Q: What does ML-r²SCAN+rVV10 with HSE06 band edges give for the K$_2$SnCl$_6$(110)/Si(111) interface?
A: The valence-band edge of K$_2$SnCl$_6$ above that of Si is -2.9 eV.

Task: estimate the ML-r²SCAN+rVV10 with HSE06 band edges result for the Er$_2$O$_2$Se(01-11)/SrO(100) interface (remark: 4f levels left out).
Answer: valence-band edge of Er$_2$O$_2$Se above that of SrO 1.5 eV

Q: What does ML-r²SCAN+rVV10 with HSE06 band edges give for P63cm GdInO3(10-10) on C2/m Zn2V2O7(110) (remark: 4f levels left out)?
A: The valence-band edge of GdInO$_3$ above that of Zn$_2$V$_2$O$_7$ is 0.4 eV.

Q: What does ML-r²SCAN+rVV10 with HSE06 band edges give for the cubic HfO$_2$(110)/Ga$_2$AsP(100) [zincblende (110)] interface, lattice match 2?
A: The valence-band edge of HfO$_2$ above that of Ga$_2$AsP is -3.2 eV.

Q: What does ML-r²SCAN+rVV10 with HSE06 band edges give for Immm RbO(011) on I-42d CuGaSe2(103)?
A: The valence-band edge of RbO above that of CuGaSe$_2$ is 0.2 eV.

Q: What does ML-r²SCAN+rVV10 with HSE06 band edges give for P4/nmm BiOF(001) on R-3m KLaO2(0001)?
A: The valence-band edge of BiOF above that of KLaO$_2$ is -3.6 eV.

Q: What does ML-r²SCAN+rVV10 with HSE06 band edges give for P4/nmm CaHCl(001) on F-43m InAs(110)?
A: The valence-band edge of CaHCl above that of InAs is -2.2 eV.

Task: estimate the ML-r²SCAN+rVV10 with HSE06 band edges result for Ia-3 In2O3(110) on Fm-3m CaO(100).
Answer: valence-band edge of In$_2$O$_3$ above that of CaO -0.4 eV